# Estimates from a network trained on simulations (not simulated directly)

At the ML-DFT (r2SCAN) level, the (01-12) surface of ordered In0.4Ga0.6Zr in R-3m, #166 shows a γ_surf of 1.47 J m-2.

At the ML-DFT (r2SCAN) level, AlB8Mg2Sc in P6/mmm, #191 shows an estimated E_gap of 0.00 eV.

According to ML-r2SCAN with hybrid band edges, a SiGe3 channel with an a-Sc0.5Zr0.5O1.5N0.17 dielectric (remark: a learned potential made the glass; this method failed a lab check) has a conduction band offset (insulator relative to the semiconductor) of 1.80 eV.

At the ML-r2SCAN+rVV10, quasi-harmonic to first order level, NaCl-type STi shows a direction-averaged linear expansion coefficient α_L(300 K) computed with the r2SCAN functional of 12.4 ×10⁻⁶ K⁻¹.

At the ML-r2SCAN+rVV10 level, monolayer ZrS3 on Ag(100) shows an unrelaxed interfacial cleavage energy of 0.77 J m-2.

At the ML-hybrid DFT (HSE06) level, a C-for-Te substitution (C(Te)) in Ga2Se2Te in I4_1md, #109 (remark: further charges may be stable) shows an acceptor level (0/−1) above E_v of 1.16 eV.

At the ML-r2SCAN+rVV10 level, H5N13O2Si3 in C2/c, #15 shows an average electron effective mass of 4.5 m₀.

According to ML-r2SCAN+rVV10, amorphous TeO2–GeO2–SiO2 (66 mol% TeO2, 20 mol% GeO2, 14 mol% SiO2) (remark: a learned potential made the glass) has a Young's modulus of 49.9 GPa.

According to ML-DFT (r2SCAN), AgCdLiS4Sn in Pc, #7 has an estimated E_gap of 1.69 eV.

At the ML-r2SCAN+rVV10 level, As2Ba2Sb2Si in P2_1/m, #11 (at 300 kelvin) shows an isotopically pure lattice thermal conductivity of 1.17 W/(m K).

According to ML-r2SCAN+rVV10, monolayer ZrSe2 on Ir(110) has an unrelaxed interfacial cleavage energy of 1.85 J m-2.

According to ML-DFT (r2SCAN), RbGaSiO4 in P21/m has an average electron effective mass of 0.48 m₀.

At the ML-DFT (r2SCAN) level, a CoOs gate electrode on a-ZrO2 (remark: a learned potential made the glass) shows a work of separation with slabs frozen at the interface geometry of 2.33 J m-2.

At the ML-r2SCAN+rVV10 level, Mn2O7P2 in C2/c, #15 shows a K_0 of 112 GPa.

At the ML-r2SCAN+rVV10 with HSE06 band edges level, cubic BaSnO3(100) covered by orthorhombic ThS2(100), coincidence cell 2 shows a valence band discontinuity ΔE_v (positive if higher in the film) of 1.55 eV.

According to ML-PBEsol + SOC, B12CaCo12GeK in Imm2, #44 has a room-temperature resistivity of 61 uOhm cm.

At the ML-DFT (r2SCAN) level, Mn and Ge on each other's sites in YMn2Ge2 in I4/mmm (charge: 0) shows a ΔE for site exchange of a nearby atom pair of 2.47 eV.

According to ML-DFT (r2SCAN), the VSn2–CdSe(0001) interface has an interfacial energy per unit area (γ_int) of 0.37 J m-2.

At the ML model of a learned potential level, amorphous As91Sr9 oxide shows a mass density of 3.68 g/cm^3.

At the ML-DFT (r2SCAN) level, amorphous (ZnO)0.592(Al2O3)0.261(In2O3)0.127(P2O5)0.021 (remark: a learned potential made the glass) shows a DC dielectric constant of 11.2.

At the ML-DFT (r2SCAN) level, CaHg3Mg2Se6 in P6_3/m, #176 shows a κ_L (avg., isotopically pure, 300 K, r2SCAN-BTE) of 0.59 W/(m K).

At the ML-r2SCAN with hybrid band edges level, a ML WS2 channel with an a-Nd2Ti2O7 dielectric (remark: a learned potential made the glass; this method failed a lab check; 4f levels left out) shows a conduction band offset (insulator relative to the semiconductor) of 2.10 eV.

According to ML-PBEsol + SOC, Fe2Ge3Mn in P2_12_12_1, #19 has a room-temperature resistivity of 118 uOhm cm.

According to ML-r2SCAN+rVV10, Bi2O9Si3 in P6_3/m, #176 (remark: without LO-TO splitting) has an ω_max(Γ) of 1081 cm⁻¹.